# Values estimated by a neural network for known or invented materials

Calculations on Li4IFCl2 (Pmn21) with ML-r²SCAN+rVV10 shifted to the HSE06 gap yield a direct absorption onset at α = 1 μm⁻¹ of 5.97 eV.
Calculations on TiHfMnO6 (P-3) with ML-r²SCAN+U shifted to the HSE06 gap yield a direct absorption onset at α = 1 μm⁻¹ of 3.53 eV.
Calculations on NbNiLaSrO6 (P21) with ML-r²SCAN+U shifted to the HSE06 gap yield a direct absorption onset at α = 1 μm⁻¹ of 4.74 eV.
With ML-r²SCAN shifted to the HSE06 gap, we obtain for GaAlRbKF8 (Im-3) a direct absorption onset at α = 1 μm⁻¹ of 9.19 eV.
Calculations on HgCsF4 (C2/c) with ML-r²SCAN shifted to the HSE06 gap yield a direct absorption onset at α = 1 μm⁻¹ of 2.29 eV.
With ML-r²SCAN+rVV10 shifted to the HSE06 gap, we obtain for LiCl (P63/mmc) a direct absorption onset at α = 1 μm⁻¹ of 7.75 eV.
Calculations on Na2KBiCl6 (R3) with ML-r²SCAN+rVV10 shifted to the HSE06 gap yield a direct absorption onset at α = 1 μm⁻¹ of 5.08 eV.
With ML-r²SCAN shifted to the HSE06 gap, we obtain for ThGa6Te8 (P-3m1) a direct absorption onset at α = 1 μm⁻¹ of 1.64 eV.